Na3Li8Er3O10 in C2/c, Li on Er's site | ML-r²SCAN with HSE06 band edges (remark: further charges may be stable; 4f levels left out) | transition level above valence band (+1/0): 0.90 eV
(110)-oriented BaSc3O5 surface in Cmcm | ML-r²SCAN | surface energy: 0.95 J/m²
(211)-oriented In6TeSe12 surface in I-4, from the bulk band edges | ML-r²SCAN | ionization potential: 5.94 eV
I41md NbP(001) on Cmcm MgTi2O5(001) | ML-r²SCAN+rVV10 with HSE06 band edges (remark: this method failed a lab check) | electron barrier: 0.56 eV
Cu4Ni4Bi in I4/mmm, (301) surface | ML-r²SCAN | adsorption energy of H by r2SCAN: -0.67 eV
YCuSnSeS2 in Cmcm | ML-r²SCAN | mean lattice thermal conductivity with one isotope of each element at 300 K by the Boltzmann equation in r2SCAN: 1.04 W/(m K)
Zr4Ir7Bi6 in Im-3m | ML-r²SCAN | energy of formation: -0.32 eV per atom
a-In22Te7Se71 (at.%) | ML-r²SCAN (remark: a learned potential made the glass) | static dielectric constant: 17.9
Na2MgSiS4 in P63/m | ML-r²SCAN+rVV10 | estimated band gap: 3.68 eV
Cd2PoBr2 in P-3m1 | ML-r²SCAN+rVV10 | mean electron mass: 0.180 electron masses
SrGa2Te4 in P2/m | ML-HSE06 | estimated band gap: 1.15 eV
BaDyAgTe3 in Cmcm, temperature: 300 | ML-r²SCAN+rVV10 | mean lattice thermal conductivity with one isotope of each element at 300 K by the Boltzmann equation in r2SCAN: 1.31 W/(m K)